compound & functional & remark & estimated energy gap excluding band tails [eV] \\
\hline
Ga–Si–Te–S glass (16 at.% Ga, 12 at.% Si, 17 at.% Te and 55 at.% S) & ML-r2SCAN+D3 & a learned potential made the glass & 1.48 \\
amorphous Sb22Ge18Si51S9 & ML-r2SCAN+D3 & a learned potential made the glass & 1.36 \\